Calculated results with some random noise added

Crystal	System	Functional	Result
wurtzite AlN	nearest-neighbor pair of a V_N vacancy and O on the N site	approximate HSE06	CBM-referenced depth of ε(+2/+1) 1.97 eV
Hf0.5Zr0.5O2 in hafnia's polar orthorhombic form, with Hf and Zr in alternate (001) planes	Y atom occupying a Zr site beside Ta replacing a Hf atom	approximate HSE06	CBM-referenced depth of ε(0/-1) 1.41 eV